Machine-learning estimates, not calculations

| Crystal | System | Theory | Remark | E(+/0) - E_VBM [eV] |
|---|---|---|---|---|
| β-silicon nitride | La–O complex (LaSi–ON) | surrogate HSE06 | shallow levels aren't counted | 0.48 |
| cubic diamond (carbon) | Ag–B complex (AgC–BC) | ML-estimated HSE06 | shallow levels aren't counted | 0.86 |